# A fitted model's guesses for known or invented materials (not simulated directly)

Task: estimate the ML-r2SCAN result for cubic BaMgPt2 [Fm-3m].
Answer: plasmonic quality factor −ε_1/ε_2 at 633 nm 0.3

Task: estimate the ML-r2SCAN+rVV10 result for monoclinic Mn2ZrSe3 [P21/m].
Answer: 66 component of the elastic stiffness tensor in Voigt notation 19 GPa

Task: estimate the ML-r2SCAN result for monoclinic CeVGa [C2/m].
Answer: ε″ (interband, 5 eV) 9

Q: What does ML-r2SCAN+U give for Co2NiC4NCl12 [Pm]?
A: The paramagnetic Curie–Weiss temperature is -13 K.

Q: What does ML-r2SCAN give for tetragonal Y2Co4AsP3 [P-4m2]?
A: The 13 component of the elastic stiffness tensor in Voigt notation is 116 GPa.

Q: What does ML-HSE06 give for Se on As's site in AgCu2AsS4 [I-42m] (remark: further charges may be stable)?
A: The (0/+) thermodynamic transition level below the conduction band edge is 0.5 eV.

Q: What does ML-r2SCAN give for rhombohedral Na3Mg6Sc(PO4)6 [R-3c]?
A: The 33 component of the elastic stiffness tensor in Voigt notation is 199 GPa.

Q: What does ML-r2SCAN give for LaCoPdSi [R3]?
A: The energy of the lowest plasmon mode is 13 eV.